Surrogate-model predictions

m-HfO2, nearest-neighbor pair of substitutional Sr on the Hf sublattice and Ba on the Hf site; ML-predicted HSE06; binding energy (positive if they attract) (Ba_Hf(-2) + Sr_Hf(-2) → Ba_Hf–Sr_Hf(-4)): -0.38 eV